Crystal, Space group, System, Theory, Remark, Result
SrMg5Ir2, Immm, -, ML-r2SCAN, -, longitudinal sound speed 4.1 km/s
Cu6I5Br, P3m1, -, ML-r2SCAN+rVV10, -, hole mass (along c) 3 m_e
CsTmS2, R-3m, "H interstitial, in the growth that favours it most", ML-r2SCAN+rVV10 with HSE06 band edges, further charges may be stable, formation energy with Fermi level at valence band top (charge +1) 0.2 eV
Cs2BaSrTe3, C2, -, ML-r2SCAN+rVV10, -, volume 48 Å³ per atom